compound, symmetry, case, functional, remark, result
stack of two Pd2TlSe3 monolayers, -, -, ML-r2SCAN+rVV10, this method failed a lab check, work of separation 0.526 J/m²
AlAs0.75P0.25/Si0.03125Ge0.96875 heterojunction on a (001) GaAs substrate, -, -, ML-HSE06 + SOC, this method failed a lab check, electron barrier from the first layer into the second 0.14 eV
M-type terbium tantalate, -, lithium-for-terbium substitution, ML-r2SCAN with HSE06 band edges, further charges may be stable; 4f levels left out, transition level above valence band (0/-1) 1.04 eV
MgNbO3, R-3, (01-12) surface, an ML model of the study of adsorption in HSE06+D4 (starting from r2SCAN's structures), -, adsorption energy of OH by HSE06+D4 -1.51 eV
CuC5, R-3m, -, ML-r2SCAN+rVV10, -, estimated band gap 0.00 eV
HfSiP, P-4m2, (100) face, ML-r2SCAN meta-GGA, -, work function 4.40 eV
Rb2NaY2AgCl10, P-1, -, ML-r2SCAN+rVV10, -, estimated band gap 4.08 eV
a-Hf0.87Sc0.13O1.935, -, -, ML-r2SCAN with HSE06's shift, a learned potential made the glass; this method failed a lab check, estimated Tauc gap 5.47 eV
crystalline MoTiN2 on amorphous ZrO2 with 4.5 O/nm² between them, -, -, ML-r2SCAN meta-GGA, a learned potential made the glass; this method failed a lab check, effective work function 5.01 eV
monolayer MoSi2N4/Ag (111) interface, -, -, ML-r2SCAN+rVV10 with HSE06 band edges, this method failed a lab check, electron barrier 0.12 eV
SrIn2O4, Ama2, -, ML-r2SCAN meta-GGA, -, hole mass 2.39 m_e
rock salt-structured MgO (110) covered by Cr (110), -, -, ML-r2SCAN+rVV10, this method failed a lab check, work of separation 2.45 J/m²
ScGeSe, P4/nmm, (111) face, an ML model of the study of adsorption in HSE06+D4 (starting from r2SCAN's structures), -, adsorption energy of Cl by HSE06+D4 -1.47 eV
Ba2NbN3, C2/c, -, "ML-r2SCAN, quasi-harmonic to first order", -, mean linear thermal expansion at 300 K by r2SCAN 10.7 10⁻⁶/K
Cu3VSe4 (copper vanadium selenide), P-43m, chromium-for-copper substitution, ML-HSE06 hybrid DFT, further charges may be stable, transition level above valence band (+1/0) 0.27 eV
weberite-type Nd3NbO7, Cmcm, "neutral vacancy on the niobium sublattice, under niobium-rich conditions", ML-r2SCAN meta-GGA, -, defect formation energy 15.23 eV
"ZrAl3 (001)/PdAs2 (100), lattice match 2", -, -, ML-r2SCAN+rVV10, this method failed a lab check, work of separation 2.40 J/m²
B2TeS2, R-3m, -, ML-r2SCAN+rVV10, -, hole mass 0.60 m_e
Sc2CF2, P-3m1, "Zr on Sc's site, in the growth that favours it most", ML-r2SCAN+rVV10 with HSE06 band edges, further charges may be stable, formation energy with Fermi level in mid gap 0.00 eV
C20H22N2O, P1, -, ML-r2SCAN and r2SCAN+rVV10, -, static permittivity 3.66
In4As3P, P-43m, chlorine-for-phosphorus substitution, ML-DD-RSH-CAM, further charges may be stable, transition level above valence band (+1/0) 0.67 eV
PuMg2Al2Ga2FeO13, Cmmm, -, ML-r2SCAN meta-GGA, -, mean electron mass 11.2 electron masses
W2C (010)/Bi2GeO5 (110), -, -, ML-r2SCAN+rVV10 with HSE06 band edges, this method failed a lab check, electron barrier 0.53 eV
CaTi2Mg3, P4/mmm, -, ML-r2SCAN meta-GGA, -, plasma frequency 2.63 eV
SrCuInF7, C2/c, -, ML-HSE06 hybrid DFT, -, estimated band gap 5.06 eV
Ca4Y4Hf6N6O13, P-3m1, -, ML-r2SCAN meta-GGA, -, energy of formation -3.07 eV per atom
amorphous Ho0.7Hf0.3O1.41N0.16 on Ge, -, -, ML-r2SCAN with hybrid band edges, a learned potential made the glass; this method failed a lab check; 4f levels left out, electron barrier 2.45 eV
amorphous C86B14 at 3.100 g/cm³, -, -, ML-r2SCAN+rVV10, a learned potential made the glass, formation energy 0.57 eV/atom
NaLiGe4P2O12, P-6, -, ML-r2SCAN+U, -, mean electron mass 0.87 electron masses
a-Zn0.39Al0.38Ga0.23O1.305, -, -, ML-r2SCAN+rVV10, a learned potential made the glass, formation energy -2.34 eV/atom
Ba2CoO4, Pmmm, -, ML-r2SCAN+U, -, estimated band gap 1.34 eV
"InSbS3 (001) on a Ta2O5 (110) substrate, lattice match 2", -, -, ML-r2SCAN+rVV10 with HSE06 band edges, -, valence offset (film less substrate) 0.84 eV